crystal & space group & theory & wavenumber of the most intense infrared band [cm^-1] \\
\hline
Ba2 K2 Te3 & R-3m & ML-r2SCAN+rVV10 and r2SCAN & 103 \\
In2Sn14Te5S11 & P-1 & ML-r2SCAN+rVV10 and r2SCAN & 142 \\
ordered Mg0.5Hg0.5O & P-6m2 & ML-r²SCAN & 520 \\
Lu1 O5 V2 & Pbam & ML-r2SCAN+U and HSE06 & 507 \\
Y2AgAlS5 & Cmc21 & ML-r²SCAN & 318 \\
Al2 Ga1 Se3 & P2_1/c & ML-r2SCAN+rVV10 and r2SCAN & 308 \\
O2 Sr1 Zn1 & Pna2_1 & ML-r²SCAN & 363 \\
Ca2P2O6 & P21/c & ML-r²SCAN & 1022 \\